Note: every value here is a machine-learned estimate of the named method's result; none was calculated or measured. Some random noise has been added.

Modelling an extra N atom between lattice sites at an interface site in the La/Ge(110) stack (remark: an idealized interface) with ML-predicted r2SCAN, one finds that the segregation energy (final minus initial energy as the dopant leaves the semiconductor interior for the best interface site) is -3.0 eV.
The pairing energy (isolated neutral defects minus neutral pair, positive if bound) obtained with ML-predicted HSE06 for an extra Mo atom between lattice sites immediately neighbouring interstitial Al in Si is 1.0 eV.
If ML-predicted r2SCAN is used for the Pt(111)-on-RuO2(100) (rutile structure) interface carrying an amount of S equivalent to 1 ML (remark: not checked against measurements), the resulting relaxed separation work (lower of the values for leaving the impurity on the film or on the substrate) is 0.5 J/m2.
The dopant segregation energy obtained with ML-predicted r2SCAN for an interstitial Mo atom where amorphous Al0.9Mg0.1O1.45 meets SiGe(001) (remark: an idealized interface; a learned potential made the glass) is 0.1 eV.
For a single Ru interstitial immediately neighbouring an extra Ni atom between lattice sites in zinc-blende CdTe, the pair dissociation energy (energy needed to split the neutral pair into isolated neutral defects) at the ML-predicted HSE06 level of theory is 1.3 eV.
If ML-predicted r2SCAN is used for the Mo(110)/TaN-ended Ta2N(11-21) (ε-Fe2N structure) interface after the addition of 11.8 atoms/nm² of Ti (remark: not checked against measurements), the resulting relaxed separation energy per unit area is 4.2 J/m2.
With the ML-predicted HSE06 functional, the neutral-pair binding energy (positive when the pair is more stable than its separate neutral parts) for interstitial C and the Bi_As substitutional defect side by side in InGaAs2 works out to 0.0 eV.
